Crystal  Space group  System  Functional  Remark  Result
HfGe on O-terminated diamond(001)  -  -  ML-r2SCAN with HSE06 band edges  this method failed a lab check  electron barrier 3.00 eV
junction between aluminum arsenide and In0.25Al0.75As0.875Sb0.125 (substrate: InP(001))  -  -  ML-HSE06+SOC  this method failed a lab check  electron barrier from the first layer into the second 0.23 eV
Si26Tl3  P-3m1  -  ML-HSE06  -  estimated band gap 0.00 eV
Ru  Fm-3m  dilute limit of P doping  ML-r2SCAN  -  heat of solution from its element 0.07 eV